Estimates for ideal, clean interfaces

At the ML-estimated r2SCAN+rVV10 level, Pm-3m Po(100) on Fm-3m SrO(100) (remark: this method failed a lab check: work of separation) shows a work of separation of 0.55 J/m². According to ML-estimated r2SCAN+rVV10, P42/mnm MnO2(110) on F-43m ScNiBi(110) has a work of separation of 2.51 J/m². According to ML-estimated r2SCAN+rVV10, P-3m1 Ta2C(01-11) on R-3m MoB2(10-11) has a work of separation of 4.67 J/m². At the ML-estimated r2SCAN+rVV10 level, Ni2Si(001) deposited on Lu2Ti2O7(110) (remark: this method failed a lab check: work of separation) shows a work of separation of 1.66 J/m². At the ML-estimated r2SCAN+rVV10 level, Cu3Au(100) deposited on Ta2C(0001) shows a work of separation of 4.74 J/m². According to ML-estimated r2SCAN+rVV10, ZrTe5(010) deposited on Ba2NF(0001) (remark: this method failed a lab check: work of separation) has a work of separation of 0.51 J/m². According to ML-estimated r2SCAN+rVV10, LaPb3(110) deposited on CuAlTe2(110) (remark: this method failed a lab check: work of separation) has a work of separation of 0.87 J/m². At the ML-estimated r2SCAN+rVV10 level, Ag5SbS4(010) deposited on RbTmS2(10-14) shows a work of separation of 0.58 J/m². At the ML-estimated r2SCAN+rVV10 level, I4/mmm Gd2BiO2(103) on R-3m RbLuS2(10-14) (remark: this method failed a lab check: work of separation) shows a work of separation of 1.02 J/m². At the ML-estimated r2SCAN+rVV10 level, Fm-3m ScSb(100) on Fm-3m Co2FeAl(110) shows a work of separation of 2.16 J/m². At the ML-estimated r2SCAN+rVV10 level, Cu6Sn5(110) deposited on hexagonal Co(0001) shows a work of separation of 2.64 J/m². According to ML-estimated r2SCAN+rVV10, Hf5Te4(100) deposited on Si(110) (remark: this method failed a lab check: work of separation) has a work of separation of 1.54 J/m². According to ML-estimated r2SCAN+rVV10, Pnma ScAlO3(100) on Fm-3m RbBr(110) has a work of separation of 0.89 J/m². According to ML-estimated r2SCAN+rVV10, tetragonal ZrO2(001) deposited on K3OI(100) has a work of separation of 1.79 J/m². According to ML-estimated r2SCAN+rVV10, Nb3Sn(110) deposited on CoSi2(110) has a work of separation of 4.33 J/m². According to ML-estimated r2SCAN+rVV10, HoTl(111) deposited on SrMg2Sb2(0001) (remark: this method failed a lab check: work of separation) has a work of separation of 1.28 J/m². At the ML-estimated r2SCAN+rVV10 level, V3Ge(110) deposited on Ta4N5(001) shows a work of separation of 4.19 J/m². At the ML-estimated r2SCAN+rVV10 level, Pb(001) in contact with Nb2C(01−11) (remark: this method has passed no lab check, and failed one on pairs that react) shows a work of separation of 1.77 J/m². At the ML-estimated r2SCAN+rVV10 level, Pnma Pt3Ge2(100) on Fm-3m Cs2TeBr6(111) (remark: this method failed a lab check: work of separation) shows a work of separation of 0.6 J/m². According to ML-estimated r2SCAN+rVV10, CuSe2(101) deposited on tetragonal YSi2(001) has a work of separation of 1.77 J/m². According to ML-estimated r2SCAN+rVV10, CsCl(100) deposited on tetragonal PbTiO3(100) has a work of separation of 0.57 J/m². According to ML-estimated r2SCAN+rVV10, Pt(100) deposited on TiH2(112) has a work of separation of 3.83 J/m². At the ML-estimated r2SCAN+rVV10 level, rhombohedral CuAlO2(01-12) deposited on Ga2Te5(121) shows a work of separation of 0.54 J/m². At the ML-estimated r2SCAN+rVV10 level, Zr(0001) in contact with corundum-structured Al2O3(11−20) (remark: this method failed a lab check: a work of adhesion's change between two substrates) shows a work of separation of 2.28 J/m².